Estimated by a model fitted to DFT

At the ML-estimated HSE06 level, a complex of F in place of one N atom and a Mn_i interstitial in wurtzite GaN (space group P63mc) shows a binding energy for all-neutral constituents of 1 eV.
According to estimated HSE06, the La_Al-Se_N pair in wurtzite AlN has a binding energy (positive if they attract) (Fermi level at the conduction band's bottom) of 0.41 eV.
At the surrogate HSE06 level, Ag on Hf's site next to interstitial K in baddeleyite-type HfO2 shows a neutral complex dissociation energy of 5.69 eV.
At the ML-HSE06 level, N at a Si site beside Ag on the Si site in silicon shows a complex binding energy for total charge 0 of 1.88 eV.
At the ML-HSE06 level, the 1NN complex of one Si atom in place of a host Ga atom with the Sc-on-Ga substitution in beta-Ga2O3 shows a fixed-charge binding energy (q = +1) of 0.07 eV.
At the ML-estimated HSE06 level, the Ca-on-C substitution with O at a site normally held by C as its nearest neighbour in 3C-SiC shows a binding energy (positive if they attract) (Ca_C(-1) + O_C(+2) → Ca_C–O_C(+1)) of 2.17 eV.